Machine-learning estimates, not calculations

[ML-r²SCAN+rVV10] VB2(10-12) on top of BaHCl(001) (remark: this method failed a lab check: work of separation): work of interfacial separation = 0.8 J/m2
[ML-r²SCAN+rVV10] I-42d CuInS2(110) on Im-3 IrP3(110): work of interfacial separation = 1.5 J/m2
[ML-r²SCAN+rVV10] BaZnO2(01-12) on top of Sr3Sn2O7(100): work of interfacial separation = 1 J/m2
[ML-r²SCAN+rVV10] LaPb3(100) on top of Si(100) (remark: this method failed a lab check: work of separation): work of interfacial separation = 1.7 J/m2
[ML-r²SCAN+rVV10] MgSe2(100) on top of CaS(100): work of interfacial separation = 0.4 J/m2
[ML-r²SCAN+rVV10] DyH2(111) on top of V3B4(001): work of interfacial separation = 2.7 J/m2
[ML-r²SCAN+rVV10] Sr2Ta2O7(010) on top of VFeSb(110): work of interfacial separation = 1.1 J/m2
[ML-r²SCAN+rVV10] Sc2O2S(0001) on top of RuSb2(010): work of interfacial separation = 0.3 J/m2
[ML-r²SCAN+rVV10] TbMg(110) on top of hexagonal NbN(10-10): work of interfacial separation = 2.9 J/m2
[ML-r²SCAN+rVV10] PdHg(111) on top of PtGe2(110): work of interfacial separation = 2.2 J/m2
[ML-r²SCAN+rVV10] P63/mmc Nb2AlC(0001) on Fm-3m ScSe(100): work of interfacial separation = 2.4 J/m2
[ML-r²SCAN+rVV10] Cu(110) on top of ThRh3(100): work of interfacial separation = 3.7 J/m2
[ML-r²SCAN+rVV10] P4/nmm SnO(001) on Fm-3m CaF2(110): work of interfacial separation = 0.3 J/m2
[ML-r²SCAN+rVV10] P4/nmm HfSiS(001) on I-42d SiO2(001) (remark: this method failed a lab check: work of separation): work of interfacial separation = 1.3 J/m2
[ML-r²SCAN+rVV10] Pm-3m TbMg(100) on I-42d ZnCN2(110) (remark: this method failed a lab check: work of separation): work of interfacial separation = 2.1 J/m2
[ML-r²SCAN+rVV10] Fe2B(001) on top of SiO2(100) [I-42d] (remark: this method failed a lab check: work of separation): work of interfacial separation = 2.1 J/m2